Surrogate-model predictions for real and hypothetical materials (not calculations)

According to ML-r2SCAN meta-GGA, the (0 1 0) surface of Al$_{5}$As$_{3}$Te$_{3}$ (Pmm2) has a surface energy per unit area of 0.56 J/m².

According to ML-r2SCAN+rVV10, melt-quenched amorphous Al$_{24}$Se$_{62}$Te$_{14}$ (remark: a learned potential made the glass) has an elastic modulus (E) of 23.0 GPa.

At the ML-r2SCAN+rVV10 level, lanthanum oxyfluoride (100) [P4/nmm] covered by calcium tungstate (001) [I4$_{1}$/a] (remark: this method failed a lab check) shows a work of separation of 0.87 J/m².

At the ML-r2SCAN+U level, NaV4O8 (Cm) shows a bulk elastic modulus of 132 GPa.